Estimated by a model fitted to DFT

ML-estimated DFT-HSE06 gives the chlorine–antimony complex (Cl_Si–Sb_Si) in diamond cubic silicon a pairing energy for Fermi level in the middle of the gap (positive = bound) of 0.55 eV.
ML-predicted DFT-HSE06 gives the nitrogen–chromium complex (N_C–Cr_i) in 4H-silicon carbide a pairing energy for N_C^• + Cr_i^• -> (N_C-Cr_i)^•• (positive = bound) of -0.37 eV.
ML-DFT-HSE06 predicts that the lithium–lithium complex (Li_C–Li_i) in diamond (carbon) has a pairing energy for Li_C′′′ + Li_i^• -> (Li_C-Li_i)′′ (positive = bound) of 5.26 eV.
ML-predicted DFT-HSE06 gives the lutetium–scandium complex (Lu_Al–Sc_Al) in 2H-aluminum nitride (remark: shallow levels aren't counted) an E(+/0) - E_VBM of 0.09 eV.
ML-DFT-HSE06 gives the lithium–oxygen complex (Li_Ga–O_i) in beta-gallium oxide [C2/m, No. 12] (remark: shallow levels aren't counted) an E_CBM - E(-/2-) of 1.58 eV.
ML-predicted DFT-HSE06 gives the carbon–manganese complex (C_i–Mn_i) in wurtzite gallium nitride [P6_3mc, No. 186] (remark: shallow levels aren't counted) an E(2+/+) - E_VBM of 1.2 eV.
ML-predicted DFT-HSE06 predicts that the chlorine–phosphorus complex (Cl_O–P_O) in monoclinic zirconia (remark: shallow levels aren't counted) has an E(8+/6+) - E_VBM of 1.23 eV.
ML-predicted DFT-HSE06 predicts that the arsenic–vacancy complex (As_O–Vac_N) in sinoite (disilicon dinitride oxide) (remark: shallow levels aren't counted) has an E(0/-) - E_VBM of 3.83 eV.
ML-estimated DFT-HSE06 predicts that the aluminum–chlorine complex (Al_Ca–Cl_i) in alpha-calcium fluoride has a pairing energy for Al_Ca^• + Cl_i^• -> (Al_Ca-Cl_i)^•• (positive = bound) of 0.25 eV.
ML-DFT-HSE06 predicts that the boron–vacancy complex (B_Al–Vac_Al) in corundum (alumina) (remark: shallow levels aren't counted) has an E_CBM - E(-/2-) of 6.26 eV.
ML-predicted DFT-HSE06 predicts that the zinc–vacancy complex (Zn_Y–Vac_O) in cubic yttrium oxide [Ia-3, No. 206] (remark: shallow levels aren't counted) has an E(2-/3-) - E_VBM of 5.41 eV.
ML-DFT-r2SCAN predicts that Vac_Si-mediated Fe_Si diffusion in nickel monosilicide [Pnma, No. 62] (orthorhombic) has a migration barrier of 1.66 eV.